Surrogate-model predictions

According to estimated hybrid DFT (HSE06), interstitial Mn next to interstitial O in monoclinic HfO2 (P21/c) has a binding energy (positive if they attract) (Mn_i(0) + O_i(-2) → Mn_i–O_i(-2)) of 0.33 eV.